CuScGeSe$_3$ (space group Cmcm), vacancy on the Cu sublattice, at the allowed chemical potentials that minimize its formation energy
functional: ML-r²SCAN+rVV10 with HSE06 band edges
remark: further charges may be stable
defect formation energy at mid-gap: -0.22 eV

interface between V and Ge (110)
functional: ML-r²SCAN with HSE06 band edges
remark: this method failed a lab check
electron barrier height: 0.58 eV

a-Si$_{71}$As$_{10}$Te$_{19}$ (at.%)
functional: ML-r²SCAN+D3
remark: a learned potential made the glass
energy of formation: -0.11 eV/atom

SnBS3 (space group P21/c)
functional: ML-r²SCAN+rVV10
remark: without LO-TO splitting
ω$_{max}$(Γ): 830 cm⁻¹

Pnma Ca2Si(001) on P-3m1 CaI2(0001)
functional: ML-r²SCAN+rVV10 with HSE06 band edges
E$_v$(Ca$_2$Si) - E$_v$(CaI$_2$): 3.85 eV

a-Ta$_2$Ti$_2$O$_9$ deposited on AlGaAs$_2$
functional: ML-r²SCAN with hybrid band edges
remark: a learned potential made the glass; this method failed a lab check
E$_c$(Ta$_2$Ti$_2$O$_9$) - E$_c$(AlGaAs$_2$): 0.13 eV

Mg8ZnAs6 (space group P63/mcm), (10-10) surface, from the bulk band edges
functional: ML-DFT (r2SCAN)
IP: 4.53 eV

β-AlGaO$_3$/β-(In$_{0.125}$Ga$_{0.875}$)$_2$O$_3$ heterojunction, coherently strained to ($\bar{2}$01)-oriented β-Al$_{1.25}$In$_{0.5}$Ga$_{0.25}$O$_3$
functional: an ML model of a dielectric-dependent hybrid + SOC
remark: this method failed a lab check
E$_c$(β-In$_{0.25}$Ga$_{1.75}$O$_3$) - E$_c$(β-AlGaO$_3$): -0.82 eV

SiSn (Sn fraction 0.03125)/SiGe (Ge fraction 0.875) heterojunction, coherently strained to (110)-oriented Si
functional: ML-HSE06 + SOC
remark: this method failed a lab check
E$_v$(Si$_{0.96875}$Sn$_{0.03125}$) - E$_v$(Si$_{0.125}$Ge$_{0.875}$): -0.80 eV

NaMgP (space group P4/nmm), substitutional Se impurity at the P site
functional: ML-r²SCAN with HSE06 band edges
remark: further charges may be stable
(0/-) defect level above the top of the valence band: 2.43 eV

Rb$_2$Al$_2$Sb$_2$O$_7$ (space group P$\bar{3}$m1)
functional: ML-DFT (r2SCAN)
low-frequency dielectric constant: 6.7

Hf$_2$TaN$_3$ (space group P$\bar{3}$m1)
functional: ML-DFT (r2SCAN)
rigidity modulus: 163 GPa

(001)-oriented ZnSiHg$_2$Te$_6$ surface (space group P$\bar{1}$)
functional: ML-r²SCAN+rVV10
E$_{surf}$: 0.21 J m-2

AcYBi2S4O2 (space group P4/nmm)
functional: ML-DFT (r2SCAN)
electron effective mass: 0.178 m_0

(01$\bar{1}$5)-oriented Al$_3$SiTe$_2$ surface (space group R3m)
functional: ML-r²SCAN+rVV10
E$_{surf}$: 0.56 J m-2

GePH8C4O5 (space group Cm)
functional: ML-r²SCAN+rVV10
electron effective mass: 2.9 m_0

(10$\bar{1}$)-oriented MnNb$_4$P$_2$Se$_{10}$ surface (space group Pm)
functional: ML-r²SCAN+rVV10
E$_{surf}$: 0.28 J m-2

RhTe$_2$/single-layer ZrSe$_3$
functional: ML-r²SCAN+rVV10
unrelaxed W$_{sep}$: 0.34 J m-2

crystalline Zr$_3$GaN$_4$–a-ZrO$_2$ interface, with 4.5 interfacial O atoms per nm²
functional: ML-DFT (r2SCAN)
remark: a learned potential made the glass
rigid work of separation: 5.23 J m-2

NbIr (110) contact on Ba$_5$Sb$_4$ (201)
functional: ML-r²SCAN+rVV10 with HSE06 band edges
remark: this method failed a lab check
electron barrier height: 0.21 eV

PdPt$_4$Se$_8$ (space group R$\bar{3}$m)
functional: ML-vdW-DF3-opt2
predicted energy gap: 0.00 eV

Ti$_2$SiNi$_2$O$_9$ (space group Fddd)
functional: ML-DFT (r2SCAN)
electronic dielectric constant: 7.21

Ba$_{0.5}$Ca$_{0.5}$TiO$_3$/KTaO$_3$ heterojunction, coherently strained to (001)-oriented Ca$_{0.5}$Pb$_{0.5}$HfO$_3$
functional: an ML model of a dielectric-dependent hybrid + SOC
remark: this method failed a lab check
E$_c$(KTaO$_3$) - E$_c$(Ba$_{0.5}$Ca$_{0.5}$TiO$_3$): 0.12 eV

(101)-oriented Ag$_2$In surface (space group C2/c)
functional: ML-DFT (LDA)
workfunction: 4.61 eV

Rh (100)/single-layer phosphorene
functional: ML-r²SCAN+rVV10 with HSE06 band edges
remark: this method failed a lab check
electron barrier height: 0.38 eV

MgSe (space group F$\bar{4}$3m), substitutional Cr impurity at the Mg site, at the allowed chemical potentials that minimize its formation energy
functional: ML-r²SCAN with HSE06 band edges
remark: further charges may be stable
defect formation energy at mid-gap: 0.94 eV

Ag2Te2Se (space group R-3m), (101) surface
functional: ML-r²SCAN+rVV10
E$_{surf}$: 0.40 J m-2

interface between TiPdGe and Ge (111)
functional: ML-r²SCAN with HSE06 band edges
remark: this method failed a lab check
electron barrier height: 0.56 eV

a-Al$_2$O$_3$–SiO$_2$–Y$_2$O$_3$–GeO$_2$ (45.7 mol% Al$_2$O$_3$, 26.4 mol% SiO$_2$, 9.3 mol% Y$_2$O$_3$, 18.6 mol% GeO$_2$)
functional: ML-r²SCAN with HSE06's shift
remark: a learned potential made the glass; this method failed a lab check
predicted optical band gap (Tauc): 5.46 eV

largely disordered Ir3Ru on amorphous HfO2 with 2 O/nm² between them
functional: ML-DFT (r2SCAN)
remark: a learned potential made the glass; this method failed a lab check
effective work function (EWF): 5.09 eV

AlGaAs$_2$ (100) [zincblende (110)] deposited on ZnO (11$\bar{2}$0)
functional: ML-r²SCAN+rVV10
remark: this method failed a lab check
ideal work of separation (W$_{sep}$): 1.37 J m-2

MnZn$_2$CoS$_4$ (space group P1)
functional: ML-DFT (r2SCAN)
formation enthalpy: -0.83 eV/atom